# Values estimated by a neural network for real and hypothetical materials (not calculations)

Formula, Method, Free energy of segregation to grain boundaries [eV]
N solute in Ni at 600 K, ML-r2SCAN, -0.85
Tc solute in Cu at 400 K, ML-r2SCAN, -0.31
Zr solute in Pt at 900 K, ML-r2SCAN, -0.14
Ir solute in Au at 800 K, ML-r2SCAN, -0.06
Tc in Cu at 700 K, ML-r2SCAN, -0.30
Cl solute in Al at 550 K, ML-r2SCAN, -1.41
S solute in Au at 450 K, ML-r2SCAN, -0.71
Te in Co at 700 K, ML-r2SCAN, -0.84
Ge in Cu at 450 K, ML-r2SCAN, -0.40
Ge solute in Pd at 500 K, ML-r2SCAN, -0.61
O in Ru at 650 K, ML-r2SCAN, -1.45
Pt solute in Rh at 750 K, ML-r2SCAN, -0.22
O in Ti at 650 K, ML-r2SCAN, -0.08
I solute in Pt at 500 K, ML-r2SCAN, -1.06
Te solute in Pt at 800 K, ML-r2SCAN, -0.72
Br solute in Ti at 550 K, ML-r2SCAN, -0.55
Sn solute in W at 750 K, ML-r2SCAN, -1.53
Sb solute in W at 800 K, ML-r2SCAN, -1.81
In solute in Rh at 450 K, ML-r2SCAN, -0.55
Re solute in Cu at 450 K, ML-r2SCAN, -0.27
B solute in Ir at 850 K, ML-r2SCAN, -1.60
Y solute in Ni at 900 K, ML-r2SCAN, -1.66
La solute in W at 600 K, ML-r2SCAN, -2.70
Mn solute in Al at 550 K, ML-r2SCAN, -0.10
C solute in Rh at 500 K, ML-r2SCAN, -0.77
Ir solute in Al at 850 K, ML-r2SCAN, -0.62
Tl solute in Co at 650 K, ML-r2SCAN, -0.92
K solute in Co at 550 K, ML-r2SCAN, -1.88
Cr solute in W at 650 K, ML-r2SCAN, -0.61
Te solute in Cu at 550 K, ML-r2SCAN, -0.95
Te solute in Al at 750 K, ML-r2SCAN, -1.07
N in Ru at 700 K, ML-r2SCAN, -1.12